Estimates, from a fitted model

For each compound: ML-estimated formation enthalpy [eV/at.]; ML-estimated bulk modulus K [GPa]; ML-estimated thermal conductivity κ [W/(m K)]; ML-estimated mean atomic volume [Å³/atom]
BiO0.07Se0.93I = -0.38 23.3 0.59 31.8
ScBrSe = -1.94 25.9 3.57 27.0
FeCsO2 = -1.79 59 3.13 18.61
SrHC2ICl8 = -0.90 10.5 0.67 25.8
antifluorite Be2Si = -0.08 105 42.0 11.67
PbSrS3 = -1.09 45.3 0.89 25.4
Ag3SbTe4 = -0.11 38.1 5.4 28.0
BiCa3O = -1.84 60 4.08 23.2
CdPrO3 = -2.53 133 2.70 14.11
NbCo2Ge = -0.39 204 15.8 13.01
HoCd2 = -0.38 63 27.0 23.8
CeB5ClO11 = -2.56 56 5.3 12.79
LiBrO3 = -0.74 30.4 1.43 13.27
AuCsCl4 = -1.09 12.1 0.69 31.0
SnS3 = -0.49 28.4 2.78 22.6
ScErO3 = -3.94 177 2.78 12.17
WRb3O3N = -1.78 27.7 0.94 21.9
LiSrN = -0.60 60 3.42 17.35
Zn2Bi2Te5 = -0.31 33.5 0.97 30.8
Mg14B19 = -0.18 113 85 11.28
HfAl1.6Ga1.4 = -0.46 107 42.9 16.93
Cu3Hf = -0.17 135 37.4 14.08
Cd2Yb = -0.35 48.3 30.4 25.6
DyOF = -4.22 143 5.1 13.18
Ta4Li2O11 = -2.99 141 3.73 11.37
MnCe2As3 = -1.27 74 2.52 23.2
InH3O3 = -1.35 61 3.85 8.93
GaSmH6 = -0.21 46.1 2.79 9.69
hexagonal PrRbF4 (P-6, No. 174) = -3.97 57 2.08 16.31
PbBr4 = -0.56 11.3 0.55 36.1
EuSeI = -1.79 29.4 1.30 32.4
NiAlAg2 = -0.16 126 87 14.65